Properties predicted by machine learning (not first-principles results).

Calculations on Fm-3m Co2FeAl(100) on F-43m Na2AgSb(100) with ML-r²SCAN+rVV10 with HSE06 band edges (remark: this method failed a lab check) yield an E_c − E_F at the interface of 0.38 eV.

With ML-r²SCAN+rVV10 with HSE06 band edges, we obtain for the WB2(0001)/RuIn3(001) interface (remark: this method failed a lab check) an E_c − E_F at the interface of 0.25 eV.